Approximate values: calculated results with some random noise added.

As for a LaTe contact to Cd2SeTe(001) (remark: this method failed its lab check), the electron barrier with approximate r2SCAN with HSE06 band edges comes out at -0.43 eV.
With approximate r²SCAN, the unrelaxed work of separation for crystalline Ru3Pt on amorphous Al2O3 with 4.5 O/nm² between them (remark: a learned potential made the glass) is about 1.44 J/m².
If you need the lowest energy found relative to the nearest pair (charge +2, 3.64 Å apart) for a sulfur–silicon defect pair (S_N–Si_Al) in wurtzite aluminum nitride (#186), approximate r²SCAN gives about -0.10 eV.
What does approximate HSE06 give for the top of the highest hop in which the guest moves of migration of the F_O–Va_O pair in zirconium silicate (#141, zircon-type, charge state +1) (remark: At the highest saddle the closed shell isn't the lowest electronic state)? 4.08 eV.
Within approximate r2SCAN+rVV10 with HSE06 band edges, the electron barrier from the lower sheet into the upper for GaSe on PbFI comes to about 0.7 eV.
